Machine-learning estimates, not calculations

| Crystal | Functional | Remark | Work of separation [J/m²] |
|---|---|---|---|
| SrCl2(110) on BaZrO3(110) | ML-estimated r2SCAN+rVV10 | - | 0.82 |
| Nb2B3(010) on HfPdSn(100) | ML-estimated r2SCAN+rVV10 | this method failed a lab check: work of separation | 3.1 |
| Cmcm HfSi2(021) on P63/mcm Hf5Al3N(10-10) | ML-estimated r2SCAN+rVV10 | - | 3.2 |
| K(100) on MnTiO3(10-14) | ML-estimated r2SCAN+rVV10 | this method failed a lab check: work of separation | 0.86 |
| ZrMo2(111) on ZrRh3(111) | ML-estimated r2SCAN+rVV10 | - | 5.3 |
| KTaO3(110) on CaCl2(100) | ML-estimated r2SCAN+rVV10 | - | 0.64 |
| La(001) on WO2(100) (tugarinovite structure) | ML-estimated r2SCAN+rVV10 | this method has passed no lab check, and failed one on pairs that react | 2.48 |
| Li(110)/sinoite-type Si2N2O(010) | ML-estimated r2SCAN+rVV10 | this method failed its lab check | 2.52 |
| Mo(110)/molybdenum disilicide-type WSi2(101) | ML-estimated r2SCAN+rVV10 | this method has passed no lab check, and failed one on pairs that react | 4.36 |
| C2/m NbAs2(001) on Fd-3m Ag2MoO4(110) | ML-estimated r2SCAN+rVV10 | this method failed a lab check: work of separation | 2.45 |
| P21/c As2S3(010) on Pnma LaYO3(100) | ML-estimated r2SCAN+rVV10 | - | 0.6 |
| hexagonal BN(0001) on BaMg2As2(10-11) | ML-estimated r2SCAN+rVV10 | - | 0.31 |
| WC(11-20) on Ni2In3(10-10) | ML-estimated r2SCAN+rVV10 | - | 3.4 |
| NbGe2(0001) on Ge2Sb2Te5(0001) | ML-estimated r2SCAN+rVV10 | this method failed a lab check: work of separation | 1.07 |
| tetragonal YSi2(001) on Li3Sb(111) | ML-estimated r2SCAN+rVV10 | this method failed a lab check: work of separation | 1 |
| Pm-3n Nb3Sn(110) on Cmcm CaPtO3(110) | ML-estimated r2SCAN+rVV10 | this method failed a lab check: work of separation | 5.12 |
| LaOF(101) on Ca3SnO(110) | ML-estimated r2SCAN+rVV10 | - | 0.58 |
| NiAs(10-10) on ScSi(010) | ML-estimated r2SCAN+rVV10 | - | 2.14 |
| hexagonal NbN(10-10) on VTc(110) | ML-estimated r2SCAN+rVV10 | - | 3.94 |
| P4/nmm SmSF(001) on P42/ncm AuI(001) | ML-estimated r2SCAN+rVV10 | - | 0.22 |
| Tb(0001) on KYS2(10-14) | ML-estimated r2SCAN+rVV10 | this method failed a lab check: work of separation | 0.96 |
| NiAl(110) on Mo-ended Mo3Si(001) (A15 structure) | ML-estimated r2SCAN+rVV10 | this method has passed no lab check, and failed one on pairs that react | 3.28 |
| ZrC(100) on FeCo(110) | ML-estimated r2SCAN+rVV10 | - | 3.1 |
| AlB2-type YSi2(10-11) on KF(100) | ML-estimated r2SCAN+rVV10 | this method failed a lab check: work of separation | 0.41 |
| Ti3SiC2(0001) on CoSn(0001) | ML-estimated r2SCAN+rVV10 | - | 4.66 |
| tetragonal HfO2(100) on Li3N(10-10) | ML-estimated r2SCAN+rVV10 | - | 1.83 |
| TaSb2(10-1) on CsGeI3(11-20) | ML-estimated r2SCAN+rVV10 | this method failed a lab check: work of separation | 0.34 |
| ScPt(110) on Sr2NBr(0001) | ML-estimated r2SCAN+rVV10 | this method failed a lab check: work of separation | 0.49 |
| Pa(101) on Fe4N(100) | ML-estimated r2SCAN+rVV10 | - | 4.4 |
| AlB2-type YSi2(10-11) on RuAl(111) | ML-estimated r2SCAN+rVV10 | - | 4.59 |
| ZnAl2Te4(100) on SrS(100) | ML-estimated r2SCAN+rVV10 | - | 0.26 |
| Pnma ZrPtGe(100) on P4/mmm FePt(001) | ML-estimated r2SCAN+rVV10 | - | 4.65 |